# Estimates from a network trained on simulations for real and hypothetical materials

Ba8CaMg48Sc7 (No. 187)
functional: ML-DFT-r2SCAN
estimated band gap: 0.00 eV

Sr3Au4Zn2 (C2/m)
functional: ML-DFT-r2SCAN
estimated band gap: 0.00 eV

Ga0.8125In0.1875Sb/AlSb0.9375As0.0625 heterojunction, coherently strained to (110)-oriented InP
functional: ML-HSE06 + SOC
remark: this method failed a lab check
electron barrier from the first layer into the second: 0.12 eV

Sr3LaMn2Te2O12 (P1)
functional: ML-DFT-HSE06
electronic permittivity: 4.00

Ag2HgGeSe4 (Pc), (010) surface
functional: an ML model of the study of adsorption in HSE06+D4 (starting from r2SCAN+rVV10's structures)
adsorption energy of S by HSE06+D4: 0.87 eV

In0.3125Ga0.6875As/In0.4375Al0.125Ga0.4375P on GaP(001)
functional: ML-HSE06 + SOC
remark: this method failed a lab check
hole barrier from the first layer into the second: 0.74 eV

SrMg(SO4)2 (No. 148)
functional: ML-DFT-HSE06
remark: without LO-TO splitting
top optical phonon: 1210 cm⁻¹

Zn2InV3O11 (No. 2)
functional: ML-DFT-HSE06
energy of formation: -2.12 eV per atom

Lu3Ag5GeTe8 (No. 1)
functional: ML-DFT-HSE06
estimated band gap: 1.30 eV

Pnma Ru2Si(010) grown on F-43m AlP(100)
functional: ML-r2SCAN+rVV10
remark: this method failed a lab check
work of separation: 3.01 J/m²

amorphous Zn72Fe16Ge12 oxide
functional: ML-DFT-r2SCAN
remark: a learned potential made the glass
static dielectric constant: 12.4

BaPdAlSi2 (No. 119)
functional: ML-DFT-r2SCAN
shear modulus: 49.0 GPa

I-42m V3S(110)/Fm-3m CaO(100) interface
functional: ML-r2SCAN+rVV10 with HSE06 band edges
remark: this method failed a lab check
electron barrier: 1.47 eV

Cr2N (No. 60), chromium vacancy diffusion, path: the easiest
functional: ML-r2SCAN on a learned potential's paths
migration barrier: 1.64 eV

a-SiO2/(Dy,Li)O_x/a-HfO2 (Dy:Li = 75:25 in the interlayer)
functional: ML-DFT-r2SCAN
remark: a learned potential made the glass; this method failed a lab check; the HfO2 is largely crystalline
threshold shift: -0.568 V

β-Ga2O3/β-In0.5Ga1.5O3 on β-Al0.5Ga1.5O3(−201)
functional: an ML model of a dielectric-dependent hybrid + SOC
remark: this method failed a lab check
electron barrier from the first layer into the second: -0.23 eV

ZrIr in contact with a-Al2O3
functional: ML-DFT-r2SCAN
remark: a learned potential made the glass
unrelaxed work of separation: 3.04 J/m²

CaSrAg2Te2F2 (No. 4), fluorine vacancy (V_F), at the defect's most favorable μ limit
functional: ML-r2SCAN with HSE06 band edges
remark: further charges may be stable
formation energy with Fermi level in mid gap: 1.61 eV

MgV2O6 (No. 60), magnesium vacancy diffusion, ion charge: 2, path: the easiest
functional: ML-HSE06 on a learned potential's paths
migration barrier: 1.29 eV

HfIrPtCu (No. 47)
functional: ML-DFT-r2SCAN
bulk modulus: 232 GPa

a-Se-Ge-As-Si (30 at.% Ge, 25 at.% As and 10 at.% Si, balance Se)
functional: ML-r2SCAN+rVV10
remark: a learned potential made the glass
density: 4.47 g/cm³

Si0.875Ge0.0625Sn0.0625/Ge heterojunction, coherently strained to (001)-oriented Si
functional: ML-HSE06 + SOC
remark: this method failed a lab check
hole barrier from the first layer into the second: -0.73 eV

K0.5Ag0.5NbO3/PbZrO3 on PbHf0.25Ti0.75O3(001)
functional: an ML model of a dielectric-dependent hybrid + SOC
remark: this method failed a lab check
electron barrier from the first layer into the second: 1.20 eV

HgS2 (No. 113), (001)-oriented surface
functional: ML-DFT-r2SCAN
ionization potential: 5.55 eV